Estimates, from a fitted model

For each compound: ML-estimated atomic volume [Å³]; ML-estimated melting temperature [kelvin]; ML-estimated Debye temperature Θ_D [K]
Fe7Ge8K 15.14 1200 380
Na4Fe3N3S4C3O10 (space group P-1, no. 2) 16.19 760 310
AgTeF3SO3 15.21 580 190
SNO 16.43 310 210
SBr4 32.7 310 120
SrTa2CuO7 12.33 2000 400
Ba1.6Ca2.4Mn3O10 12.31 1900 470
Lu2Si0.08Ge0.92O5 13.13 2200 380
CaAg4Sb2 22.0 1100 160
BaPtBr4 32.8 840 120
Te3C4S6O10 17.14 540 230
PAg4S4N4Cl2F6 18.36 450 160
GePH4Ti5NO3 10.05 1500 530
LiIn(ClO3)4 (space group P-1) 14.58 490 250
HoMg2 25.6 1200 280
ordered Li0.5Rb1.5CrO4 (space group P-3m1, no. 164) 17.22 1000 260
Hg2C7H9NBr4O 14.90 450 160
Sr1.93Yb0.1Er0.015F1.07 30.7 1200 210
K2Sr2Ga2PO4F9 13.93 1200 360
Te2As2Se8CrO2F12 19.94 560 180
RbLaVO2F5 15.51 950 270
RbZnBr3 32.6 650 130
YbTe2O5F 14.54 1200 290
AgCuAsSe3 22.8 730 190
CeGaIr2 18.06 1800 190
K0.8Na1.2GeSb2 31.9 770 170
CoH15O6F5 8.71 420 380
Ca2InSbO6 12.45 2200 510
SmAsB4 11.54 2400 570
KNi4(BO3)3 10.42 1700 540
TmSi3Ru (space group Pm-3m, no. 221) 16.34 1600 370
DySe 23.2 2500 220